Estimated by a model fitted to DFT

formula & theory & remark & interface separation energy [J/m²] \\
\hline
P4/mmm MnAl(001) on R3m InSe(0001) & ML-predicted r²SCAN+rVV10 & this method failed a lab check: work of separation & 1.33 \\
Pd3Sn(100)/ZrPtGe(101) & ML-predicted r²SCAN+rVV10 & - & 3.6 \\
Ag(100)/Zr2Ni(110) & ML-predicted r²SCAN+rVV10 & - & 2.69 \\
LaPd3(110)/Zr5Te6(11-20) & ML-predicted r²SCAN+rVV10 & - & 2.43 \\